Neural-network predictions for known or invented materials (not first-principles results).

Calculations on the (10-12) facet of trigonal ZrTi2ZnN [P-3m1, trigonal] with ML-r2SCAN meta-GGA yield a surface energy of 2.01 J/m2.
With ML-r2SCAN meta-GGA, we obtain for the (311) facet of orthorhombic MgIn2Ga [Cmce, orthorhombic] a surface energy of 0.51 J/m2.